Estimates, from a fitted model

For each compound: ML-estimated volume per atom [Å³/atom]; ML-estimated energy of formation [eV/atom]; ML-estimated thermal conductivity λ [W/(m K)]; ML-estimated linear thermal expansion coefficient [10⁻⁶/K]
lutetium ruthenium silicide (LuRuSi) | 17.0 -0.87 9.9 9.7
Na3SBrO4 | 16.0 -2.00 1.46 28.7
Er2S3O9 | 14.8 -2.38 2.38 17.1
In2H8IrS2N4Cl | 12.8 -0.37 1.80 18.6
Cs3TmBi2 | 47 -0.65 0.64 27.3
lutetium molybdenum cobalt oxide (Lu2MoCoO6) | 11.5 -2.80 3.11 9.3
monoclinic Co7S2Cl6O8 (P21/c) | 16.2 -1.20 2.52 16.3
rubidium samarium iodide (Rb3SmI6) | 49 -1.69 0.496 35.8
hexagonal Gd-Zn-Ga compound GdZnGa (P63/mmc) | 21 -0.59 14.7 14.5
B4YIr | 10.3 -0.69 15.5 7.2
CaNa2P2O8 | 12.5 -2.79 1.83 17.1
H4C12S4Br2Cl2O2 | 15.6 0.02 1.98 27.3
cesium zinc arsenide (Cs4ZnAs14) | 33 -0.33 0.77 25.3
Ni-Bi compound Ni8Bi3 | 14.3 -0.02 15.9 14.8
Al7Cu3BrO13 | 10.2 -2.72 7.1 7.4
lanthanum praseodymium fluoride (La0.99Pr0.01F3) | 13.8 -4.44 3.14 14.9
barium ytterbium molybdenum oxide (BaYbMo2O8) | 15.0 -2.80 2.79 9.0
Ru3C10Br2O12 | 17.9 -0.85 3.67 19.3
HfCu2 | 15.0 -0.18 23.7 11.1
MgH6C2SeOF2 | 11.1 -1.02 1.37 23.0
SmRe2B2 | 14.4 -0.41 17.0 5.8
RbMgBr3 (P63/mmc) | 31 -1.96 0.71 34.0
Ca4N4RbSm | 19.0 -1.04 2.13 13.4
beryllium lanthanum tantalum oxide (Be3LaTa3O12) | 11.3 -3.19 1.96 6.9
orthorhombic K2YbPWO8 (Ibca) | 15.5 -2.82 2.20 11.4
iron yttrium ruthenium sulfide (Fe3YRu2S9) | 17.1 -0.86 3.45 10.3
Gd-In-Pb-Ni compound GdIn0.2Pb0.8Ni | 21 -0.52 8.7 14.1
Rb2OF8I6N6 | 24 -0.75 0.69 34.4
Bi6Cr2I3O15Tm3 | 16.7 -2.04 1.16 12.3
Ba2ZrS2Se2 | 29 -2.14 0.93 13.1
PbBH10N2 | 10.1 -0.11 1.02 30.9
C9Li7GaF3 | 11.3 -0.80 3.27 23.4